monoclinic CdGe2O7Sr2 (space group P21) / ML-DFT-r2SCAN / electronic permittivity: 3.2
monoclinic Ca3Mo2O11Te (space group C2/m) / ML-HSE06, on the structure from r²SCAN / electronic permittivity: 3.6
tetragonal calcium tungsten oxide CaWO4 (space group P4/nbm) / ML-DFT-r2SCAN / electronic permittivity: 3.7
triclinic As3B4P4Sn3 (space group P-1) / ML-DFT-HSE06 / electronic permittivity: 11
monoclinic CaMn2O7Si2 (space group C2/c) / ML-DFT-HSE06 / electronic permittivity: 2.9
CsSiAsTe (space group C2/c) / ML-DFT-r2SCAN / electronic permittivity by r2SCAN: 5.4
orthorhombic AgAsSe (space group Pna21) / ML-r²SCAN and r²SCAN+rVV10 / electronic permittivity: 12
tetragonal GaLi2O8RhTi2 (space group P43212) / ML-r²SCAN+U / electronic permittivity: 4.8
AuLaN2 (space group Pmc21) / ML-DFT-r2SCAN / electronic permittivity: 10
tetragonal sodium nickel oxide Na2NiO2 (space group I4/mmm) / ML-PBEsol+U / electronic permittivity: 3.3
orthorhombic rubidium magnesium tin selenide Rb2MgSnSe4 (space group Fddd) / ML-r²SCAN+rVV10 and PBEsol+U / electronic permittivity: 4.5
triclinic magnesium selenide MgSe (space group P1) / ML-DFT-HSE06 / electronic permittivity: 4.2
wurtzstannite Cu2GeMnS4 / ML-r²SCAN and PBEsol+U / electronic permittivity: 9
orthorhombic AsAuS3 (space group Ima2) / ML-DFT-HSE06 / electronic permittivity: 6.0
orthorhombic strontium aluminum selenide SrAl2Se4 (space group Cccm) / ML-r²SCAN and r²SCAN+rVV10 / electronic permittivity: 4.9
rhombohedral Be17S16Se3Zn (space group R-3) / ML-DFT-r2SCAN / electronic permittivity by r2SCAN: 5.4
triclinic BeF12Sb2 (space group P-1) / ML-r²SCAN and r²SCAN+rVV10 / electronic permittivity: 2.1
orthorhombic AsNThZn (space group Pmmn) / ML-DFT-r2SCAN / electronic permittivity by r2SCAN: 11
orthorhombic AlAsPSi4 (space group Imm2) / ML-DFT-HSE06 / electronic permittivity: 10
hexagonal CoN4O3Sr3Tb3Te3 (space group P63/m) / ML-DFT-r2SCAN / electronic permittivity: 7.9
Sr-hardystonite (O7Si2Sr2Zn) / ML-DFT-r2SCAN / electronic permittivity: 2.8
rhombohedral strontium iridium oxide Sr3IrO6 (space group R-3) / ML-DFT-r2SCAN / electronic permittivity: 4.7
triclinic yttrium iron oxide Y5Fe2O12 (space group P1) / ML-r²SCAN+U and HSE06 / electronic permittivity: 5.3
Ga2O(AsO4) (space group C2/c) / ML-r²SCAN+U and PBEsol+U / electronic permittivity: 4.1
Al3In6Si2As15 (space group Pbcn) / ML-DFT-HSE06 / electronic permittivity: 12
monoclinic C9H7NOS2 (space group P21/c) / ML-DFT-r2SCAN / electronic permittivity: 3.4
CdZr2O5 (space group I-42d) / ML-DFT-r2SCAN / electronic permittivity by r2SCAN: 4.5
CdHg3Ti4O12 (space group Im-3) / ML-r²SCANh / electronic permittivity: 6.7
cubic manganese lanthanum selenide MnLa2Se4 (space group Fd-3m) / ML-PBEsol+U / electronic permittivity: 6.5
TeO3 (space group R-3c) / ML-DFT-r2SCAN / electronic permittivity: 4.6
trigonal AsBiCl3Y (space group P-3) / ML-DFT-r2SCAN / electronic permittivity by r2SCAN: 5.6
Ca4B2BrN4F (space group C2) / ML-DFT-r2SCAN / electronic permittivity by r2SCAN: 3.5